{"formula": "Li₂SiSeS₂", "sg": "Cmc2₁", "xc": "ML-r2SCAN", "estimated band gap [eV]": 3.3}
{"formula": "BaTa₂O₆", "sg": "Cmcm", "xc": "ML-r2SCAN", "estimated band gap [eV]": 3.3}
{"formula": "Rb₄Na₄Sb₆O₁₉", "sg": "P2₁3", "xc": "ML-r2SCAN", "estimated band gap [eV]": 2.4}
{"formula": "Ba₂RhAu", "sg": "P2₁/m", "xc": "ML-r2SCAN", "estimated band gap [eV]": 0.0}
{"formula": "CdAl₁₈P₁₈S", "sg": "P1", "xc": "ML-r2SCANh", "estimated band gap [eV]": 2.7}
{"formula": "C₁₅H₁₃N₃O₅SZn", "sg": "P1̄", "xc": "ML-r2SCAN+rVV10", "estimated band gap [eV]": 2.7}
{"formula": "K3Sc5O8", "sg": "P-4m2", "xc": "ML-r2SCAN", "estimated band gap [eV]": 0.0}
{"formula": "ZnTiCu2", "sg": "Fm-3m", "xc": "ML-r2SCAN", "estimated band gap [eV]": 0.0}
{"formula": "Ca₂Sn₂Bi₃Au", "sg": "I4̄2d", "xc": "ML-r2SCAN+rVV10", "estimated band gap [eV]": 0.0}
{"formula": "Mg₆Cd₆Te₅Se₅", "sg": "C2/m", "xc": "ML-optB86b-vdW", "estimated band gap [eV]": 0.1}
{"formula": "Sc2CuGa2", "sg": "P4/mbm", "xc": "ML-r2SCAN", "estimated band gap [eV]": 0.0}
{"formula": "Ba2PBr", "sg": "R-3m", "xc": "ML-r2SCAN+rVV10", "estimated band gap [eV]": 1.4}
{"formula": "Al₃Pb", "sg": "P6₃/mmc", "xc": "ML-r2SCAN", "estimated band gap [eV]": 0.0}
{"formula": "YHfIrZn", "sg": "F4̄3m", "xc": "ML-r2SCAN", "estimated band gap [eV]": 0.0}
{"formula": "U₃AgO", "sg": "C2/c", "xc": "ML-r2SCAN", "estimated band gap [eV]": 0.0}
{"formula": "TiRuAl₂", "sg": "F4̄3m", "xc": "ML-r2SCAN", "estimated band gap [eV]": 0.3}
{"formula": "Y₁₂Mg₃Al₂₂Ag₂", "sg": "P6₃/mmc", "xc": "ML-r2SCAN", "estimated band gap [eV]": 0.0}
{"formula": "ZnAlAsS", "sg": "Pmm2", "xc": "ML-vdW-DF-cx", "estimated band gap [eV]": 1.0}
{"formula": "Ru₂Mo", "sg": "I4/mmm", "xc": "ML-r2SCAN", "estimated band gap [eV]": 0.0}
{"formula": "Pr₂InGaO₆", "sg": "P2₁/c", "xc": "ML-r2SCAN", "remark": "4f levels left out", "estimated band gap [eV]": 4.0}
{"formula": "Ir₂CuPd₃", "sg": "P1", "xc": "ML-r2SCAN", "estimated band gap [eV]": 0.0}
{"formula": "HfTiIr₈Rh₂", "sg": "P2₁", "xc": "ML-OFR2", "estimated band gap [eV]": 0.0}
{"formula": "Y₂Pt₂In", "sg": "Immm", "xc": "ML-r2SCAN", "estimated band gap [eV]": 0.0}
{"formula": "GdSc₁₅Tl₂Te₂O₃₁", "sg": "P1̄", "xc": "ML-r2SCAN", "estimated band gap [eV]": 2.5}
{"formula": "LiHf4BeBH8C24", "sg": "P21/m", "xc": "ML-r2SCAN+rVV10", "estimated band gap [eV]": 0.0}
{"formula": "HfTeSi", "sg": "Ima2", "xc": "ML-r2SCAN", "estimated band gap [eV]": 0.0}
{"formula": "RaRhAs₇O₁₆", "sg": "Pc", "xc": "ML-r2SCAN0", "estimated band gap [eV]": 4.8}
{"formula": "Ni₂Pt₂Cu₃", "sg": "C2/m", "xc": "ML-r2SCAN", "estimated band gap [eV]": 0.0}
{"formula": "BaMg₂CrNi₃CO₁₂", "sg": "C2/c", "xc": "ML-r2SCAN", "estimated band gap [eV]": 0.4}
{"formula": "Ba₃AlSeBiO₉", "sg": "P6₃mc", "xc": "ML-r2SCAN", "estimated band gap [eV]": 2.3}
{"formula": "BaSrPdO₃", "sg": "P3̄", "xc": "ML-r2SCAN", "estimated band gap [eV]": 1.1}
{"formula": "NbAu₄", "sg": "I4/m", "xc": "ML-r2SCAN", "estimated band gap [eV]": 0.0}